Machine-learning estimates, not calculations

According to ML-r²SCAN+rVV10, a B2 HoMg(100)/fcc Ag(111) junction has a work of separation of 2.22 J/m². According to ML-r²SCAN+rVV10, the interface between Sr(111) and Mg-ended KMgF3(001) (cubic perovskite type) (remark: this method failed a lab check: a work of adhesion's change between two substrates) has a work of separation of 0.41 J/m². At the ML-r²SCAN+rVV10 level, a cubic TiRu(100)/hexagonal Ti2InN(0001) junction shows a work of separation of 5.18 J/m². According to ML-r²SCAN+rVV10, a tetragonal V3B2(100)/hexagonal Be(10-11) junction has a work of separation of 4.54 J/m². According to ML-r²SCAN+rVV10, Pnma Sb2Se3(101) on Fd-3m Ge(110) has a work of separation of 0.73 J/m². At the ML-r²SCAN+rVV10 level, a hexagonal NbB2(10-11)/orthorhombic AlTaO4(010) junction (remark: this method failed a lab check: work of separation) shows a work of separation of 1.19 J/m². At the ML-r²SCAN+rVV10 level, a hexagonal YGa2(10-11)/hexagonal Pd2Si(11-21) junction shows a work of separation of 2.47 J/m². At the ML-r²SCAN+rVV10 level, a WC-type ZrTe(10-11)/anti-ThCr2Si2-type La2BiO2(103) junction shows a work of separation of 1.63 J/m². At the ML-r²SCAN+rVV10 level, a tetragonal Ni3P(100)/cubic SrMg(110) junction shows a work of separation of 2.45 J/m². At the ML-r²SCAN+rVV10 level, a hexagonal Pt2Ge(10-10)/orthorhombic SrSn(010) junction shows a work of separation of 2.06 J/m². At the ML-r²SCAN+rVV10 level, an orthorhombic Zr3AlN(021)/tetragonal Cu2CdSiTe4(001) junction (remark: this method failed a lab check: work of separation) shows a work of separation of 1.97 J/m². According to ML-r²SCAN+rVV10, an AuCu3-type TmIn3(110)/orthorhombic BaAu2P4(001) junction (remark: this method failed a lab check: work of separation) has a work of separation of 1.8 J/m². At the ML-r²SCAN+rVV10 level, Pbcn W2C(111) on R-3 Mo3Te4(10-11) shows a work of separation of 2.27 J/m². At the ML-r²SCAN+rVV10 level, a CsCl-type YbIn(100)/orthorhombic V2B3(010) junction shows a work of separation of 3.15 J/m². According to ML-r²SCAN+rVV10, a hexagonal YB2(10-11)/tetragonal Ti5Se4(100) junction has a work of separation of 1.12 J/m². According to ML-r²SCAN+rVV10, an orthorhombic BaPd(010)/tetragonal TiAl(110) junction has a work of separation of 1.03 J/m².